compound	space group	method	result
P2H10C7O5	I4/mcm	ML-r2SCAN+rVV10	CBM effective mass 3.5 m_e
Ag alloyed with Fe (T = 450 K)	-	ML-r²SCAN	free energy of solute segregation to grain boundaries -0.09 eV